Machine-learning estimates, not calculations

Formula, Functional, Remark, Work of separation W_sep [J/m²]
Fm-3m Au(100) on Pnma Ca2SiO4(100), ML-r²SCAN+rVV10, this method failed a lab check: work of separation, 0.73
Cu₂GeTe₃(101) [Imm2]/LaPb₃(111) [Pm3̄m] junction, ML-r²SCAN+rVV10, -, 1.18
Na(110) [Im3̄m]/ThSe₂(100) [Pnma] junction, ML-r²SCAN+rVV10, this method failed a lab check: work of separation, 0.93
C2/m Ti8Se3(001) on P-3m1 AgScSe2(10-10), ML-r²SCAN+rVV10, this method failed a lab check: work of separation, 1.77
MgMoN₂(101̄0) [P6₃/mmc]/SrZnO₂(001) [Pnma] junction, ML-r²SCAN+rVV10, -, 1.15
ZrTe(101̄0) [P6̄m2]/YScO₃(001) [Pnma] junction, ML-r²SCAN+rVV10, this method failed a lab check: work of separation, 0.51
C(0001) [P6₃/mmc]/InOF(100) [Fddd] junction, ML-r²SCAN+rVV10, this method failed a lab check: work of separation, 0.28
TiRe(110) [Pm3̄m]/SrHg(110) [Pm3̄m] junction, ML-r²SCAN+rVV10, -, 2.34